This document contains no calculations or measurements, only machine-learned estimates of what each named method would give. Some random noise has been added.

The ML-estimated r2SCAN relaxed work of separation for a film of Ag(001) on Al-ended 211 MAX-type Ti2AlN(0001) with S at 3.3 atoms per nm² at the interface (remark: not checked against measurements) is about 0.64 J/m2.
Result for the Ta(110)/scheelite-type LiYF4(101) junction incorporating 1.2e15 N atoms per square centimetre (remark: not checked against measurements), ML-estimated r2SCAN level, impurity-modified work of separation: 0.60 J/m2.
Next is an interface holding a sheet density of 3.5e14 B atoms per cm² between Cu(111) and molybdite-type MoO3(100) (remark: this method failed a lab check: a work of adhesion's change between two substrates), where ML-estimated r2SCAN+rVV10 puts the interfacial work of separation (both surfaces relaxed, impurity retained by the one that binds it more strongly) at 1.6 J/m2.
In the case of an overlayer of Pt(001) on tetragonal zirconia-type HfO2(101) with B at a coverage of 1/3 ML at the buried interface (remark: this method failed a lab check: a work of adhesion's change between two substrates), the relaxed work of separation (cost per unit area of detaching the film, with the impurity on the more favourable face) from ML-estimated r2SCAN+rVV10 is 1.8 J/m².
For the film-substrate work of separation (including relaxation, with the impurity remaining on the surface where it is more stable) of an overlayer of Os(0001) on PbF2(110) (fluorite structure) with 5.1e14 atoms/cm² of Cl at the buried interface (remark: this method failed a lab check: a work of adhesion's change between two substrates), ML-estimated r2SCAN+rVV10 yields 0.4 J/m².
The short answer is that the ML-estimated r2SCAN relaxed work of separation (impurity left on the energetically preferred surface) for TiN(001) (rock salt structure) coated with Au(111), with an amount of Cl equivalent to 0.83 ML at the boundary (remark: not checked against measurements) is 0.1 J/m2.
